SrMgZnN2 (space group I4mm, No. 107) was studied in ML-r2SCAN meta-GGA, where its highest longitudinal-optic (LO) polar mode frequency equals 748 1/cm.
Within ML-r2SCAN meta-GGA, LaTl5CoPd21 (space group P-1) is found to have an ε″ (interband, 3 eV) of 12.4.
ordered Cu2PtSe1.5S1.5 (space group P-31m, No. 162) was studied in ML-r2SCAN meta-GGA, where its optical reflectivity R at 650 nm equals 39.6 %.
ZnAl4 (space group I4/m) was studied in ML-r2SCAN meta-GGA, where its width of the hyperbolic region equals 0.000 eV.
ordered S0.5Te0.5N (space group I-42d, No. 122) was studied in ML-r2SCAN meta-GGA, where its birefringence δ equals 0.495.
Within ML-r²SCAN+rVV10, Bi(0001) on a NbSi2(11−21) substrate (remark: this method failed a lab check) is found to have a Young's contact angle of 0 °.
Within ML-r2SCAN meta-GGA, Ru7Sr2Bi2 (space group Imm2) is found to have an abs. cross section per particle volume (small sphere in water, 400–700 nm) of 11.3 μm²/μm³.
Within ML-r²SCAN+rVV10, Fr3ZnI5 (space group Pnma, No. 62) is found to have a valence-band separation Ev1 − Ev2 of 0.001 eV.